1. amorphous SiO2/HfO2 with an oxide layer of 75% U and 25% Gd: ML-r2SCAN (remark: a learned potential made the glass; this method failed a lab check; the HfO2 is largely crystalline) threshold-voltage change (ΔVTH) -0.213 V